compound; space group; theory; remark; predicted band gap [eV]
F4 Fe4 O10 Sn3; Amm2; ML-HSE06; -; 3.1
Ce1 Cu1 Na1 S11 Th4; P21; ML-HSE06; -; 1.5
Ba2 Sr1; C2/m; ML-HSE06; -; 0.0
Br8 Fr3 Np1; I4/mmm; ML-HSE06; -; 1.2
Ga1 La2 Ni4 P3; P-4m2; ML-HSE06; -; 0.0
Rb3AcBi2O6; P-3m1; ML-HSE06; -; 4.1
Ag5 Cs5 Mg1 P4; P2/m; ML-HSE06; -; 1.9
Al2 Be1 K2 Mg3 Se8; P-62m; ML-GW (G0W0 from HSE06); -; 4.3
Be6 O36 Tc1 V11; Cm; ML-HSE06; -; 1.8
Bi1 O21 Ti8 Tl7; P1; ML-HSE06; -; 3.1
Ca3 Mo4 O24 W2 Y3; I-4; ML-HSE06; -; 1.5
Au3 Li1 O8 Sc4; P63/mmc; ML-HSE06; -; 3.4
Au2 Be3 In2 Se7 Te3; P-3m1; ML-HSE06 with spin-orbit coupling; -; 0.2
Ca2 I8 Rb1 Y1; P2/m; ML-HSE06; -; 4.0
AgPtPO6; P-31c; ML-HSE06; -; 0.3
F1 Rb3 Te1; Pm-3m; ML-HSE06; -; 3.1
Hg1 O40 V6 Zn16; P-1; ML-PBE0; -; 4.3
Al2 Bi1 Nb1 O9 Sn1; P-1; ML-HSE06; -; 4.1
Al1 Ca1 F1 O4 Si1; C2/c; ML-HSE06; -; 7.4
Cd2 H24 Mn28 N6 O12; P-1; ML-HSE06; -; 1.9
As1 Cu1 Li2 S4; I-4; ML-HSE06; -; 2.4
AgUO2(BO3); Pbcm; ML-HSE06; -; 3.3
Tb1 Th31; Pm-3m; ML-HSE06; 4f levels left out; 0.0
Ca2 F6 Pd1; R-3c; ML-HSE06; -; 4.2
Ag1 Hg1 Pd1 Se4 Sn1; I-4; ML-HSE06+D3; -; 0.0
Cd1 Ge2; P43212; ML-HSE06; -; 0.7
Mg7Be7Se10S4; P3; ML-HSE06; -; 3.9
Bi1 Rb1 S2; R-3m; ML-DD-RSH-CAM with spin-orbit coupling; -; 2.0
Ca2 Cl1 F11 Pb2; P4/mmm; ML-HSE06; -; 3.6
As3 O6 Sc2; C2/m; ML-HSE06; -; 0.0
Al1 In15 N16; I-43m; ML-HSE06; -; 0.8
F1 H1 Mg7 O7; P-3m1; ML-HSE06; -; 6.0